| crystal | space group | functional | estimated band gap with spin-orbit coupling [eV] |
|---|---|---|---|
| Na3AlTe3 | Cmc21 | ML-r2SCAN+rVV10 | 2.30 |